Formula  Space group  Case  Functional  Result
Ba5Ga2C4  Cmce  (100) surface  ML-r2SCAN  energy of adsorption of OOH (r²SCAN meta-GGA) 1.53 eV
orthorhombic CaAuGaAl  Cmc2_1, No. 36  (010) surface  an ML model of the study of adsorption in HSE06 (starting from r²SCAN+rVV10's structures)  adsorption energy E_ads of NH3 calculated with the HSE06 hybrid functional -0.76 eV
hexagonal triniobium aluminide  P6_3/mmc, No. 194  (21-30) surface  an ML model of the study of adsorption in HSE06+D4 (starting from r²SCAN's structures)  chlorine adsorption energy E_ads at the HSE06-D4 level -2.65 eV
rhombohedral TiCo2Be  R-3m, No. 166  (11-20) surface  ML-r2SCAN  r²SCAN ΔE_ads(H) -0.97 eV
CsZrBr6  R-3  (0001) surface  an ML model of the study of adsorption in HSE06+D4 (starting from r²SCAN+rVV10's structures)  CO adsorption energy (HSE06+D4) -0.24 eV
tetragonal MgAu2O4  I4_1/a, No. 88  (101) surface  an ML model of the study of adsorption in HSE06 (starting from r²SCAN's structures)  adsorption energy E_ads of CO calculated with the HSE06 hybrid functional -1.53 eV
cubic Li3SbSe4  P-43m, No. 215  (100) surface  ML-r2SCAN  energy of adsorption of COOH (r²SCAN meta-GGA) -0.23 eV
rhombohedral Au8Cu3  R-3m, No. 166  (0001) surface  ML-RPBE  DFT-RPBE CO adsorption energy -0.13 eV